Values estimated by a neural network for materials that may not exist (not simulated directly).

compound, symmetry, functional, remark, result
orthorhombic Ac2NpO6, "Pnnm, orthorhombic", ML-r2SCAN, without LO-TO splitting, highest phonon wavenumber at q = 0 (without LO–TO splitting) 700 cm⁻¹
monoclinic CsF6Li2Y, "P21/m, monoclinic", ML-r2SCAN, -, optical permittivity ε_opt 2.1